Calculated results with some random noise added

## monoclinic ZrO2, first-neighbour pair formed by substitutional Hf on the Zr site and substitutional Y on the Zr site
approximate HSE06 results
binding energy (positive if they attract) (Hf_Zr(0) + Y_Zr(-1) → Hf_Zr–Y_Zr(-1)): -0.01 eV

## rock-salt MgO, Ga_Mg-V_O pair
approximate HSE06 results
binding energy associated with Ga_Mg(0) + v_O(0) → Ga_Mg–v_O(0): 1.21 eV

## Hf0.5Zr0.5O2 in hafnia's polar orthorhombic form, with Hf and Zr in alternate (001) planes, La on Hf's site next to a vacancy of O
approximate HSE06 results
association energy for La_Hf(-1) + v_O(-2) → La_Hf–v_O(-3): 0.38 eV

## wurtzite GaN, Fe on Ga's site next to Ge on Ga's site
approximate HSE06 results
energy lowering upon pairing, Fe_Ga(0) + Ge_Ga(+1) → Fe_Ga–Ge_Ga(+1): 0.04 eV

## w-AlN, Li on Al's site next to Ti on Al's site
approximate HSE06 results
binding energy for Li_Al(-2) + Ti_Al(+1) → Li_Al–Ti_Al(-1): 1.43 eV

## monoclinic HfO2, first-neighbour pair formed by the Mg-on-Hf substitution and Ti at a site normally held by Hf
approximate HSE06 results
binding energy (positive if they attract) (Mg_Hf(-2) + Ti_Hf(-1) → Mg_Hf–Ti_Hf(-3)): -0.66 eV

## 4H-SiC, As_Si-O_C pair
approximate HSE06 results
binding energy (positive if they attract) (As_Si(+1) + O_C(+1) → As_Si–O_C(+2)): 0.35 eV

## bulk 2H-WSe2, substitutional Nb on the W site paired with a single W vacancy at nearest-neighbour distance
approximate HSE06 results
binding energy at E_F = the valence band's top: 0.63 eV

## crystalline InGaZnO4, with Ga and Zn ordered in rows, Sn-on-In substitution and Al substituting for Ga on neighbouring sites
approximate HSE06 results
binding energy, neutral complex from neutral partners: -0.03 eV

## beta-Ga2O3 (space group C2/m), aluminum in place of one gallium atom paired with a sulfur atom occupying an oxygen site
approximate HSE06 results
fixed-charge binding energy for Al_Ga(0) + S_O(0) → Al_Ga–S_O(0): -0.5 eV

## α-quartz SiO2 (space group P3221), single F interstitial next to the Ge_Si substitutional defect
approximate HSE06 results
remark: Ge_Si–F_i can rearrange into a lower defect; F_i can rearrange into a lower defect
binding energy (positive if they attract) (Ge_Si(0) + F_i(-1) → Ge_Si–F_i(-1)): 0.19 eV

## cubic diamond (C), C_i-C_i pair
approximate HSE06 results
binding energy when E_F lies at the conduction band's bottom: 5.15 eV

## bixbyite In2O3, Ga_In-Si_In complex
approximate HSE06 results
binding energy of the neutral pair: -0.1 eV

## diamond cubic Si (space group Fd-3m), complex of Zn at a Si site and a Cr atom at an interstitial site
approximate HSE06 results
binding energy in the neutral charge state: 1.96 eV

## alpha-SnO (space group P4/nmm), complex of a Ga atom occupying a Sn site and a H atom at an interstitial site
approximate HSE06 results
binding energy at E_F = the valence band's top: 1.94 eV

## α-Al2O3, 1NN complex of substitutional Si on the Al site with the Zr_Al substitutional defect
approximate HSE06 results
pair binding energy for a Fermi level at the valence band's top: -0.39 eV